According to ML-r²SCAN, SnCa2SrTe4 in P-1 has an E_form of -1.51 eV atom⁻¹.
At the ML-r2SCAN+rVV10 with HSE06 band edges level, the Sb(0001)/layered boron nitride-type BN(0001) interface shows a barrier height ΦBn of 3.21 eV.
At the ML-r2SCAN+rVV10 level, a-Zn0.82Ge0.18O1.18 (remark: a learned potential made the glass) shows a gravimetric density of 5.28 g/cm^3.
According to ML-r2SCAN+rVV10, amorphous Si84Zr14Ba2 oxynitride with 77% N (remark: a learned potential made the glass) has a formation energy E_f of -1.55 eV atom⁻¹.